ML-r2SCAN gives melt-quenched amorphous GeN (atomic ratio Ge:N = 65:35, 2.607 g/cc) (remark: a learned potential made the glass) an ε_s of 18.7.

ML-r2SCAN predicts that amorphous Si47Ta33Se20 (remark: a learned potential made the glass) has an ε_s of 16.5.

ML-r2SCAN predicts that amorphous Zr61Ta31Ti8 oxide (remark: a learned potential made the glass) has an ε_s of 22.5.

ML-r2SCAN predicts that amorphous Ni39Al21Ca20In20 oxide (remark: a learned potential made the glass) has an ε_s of 12.3.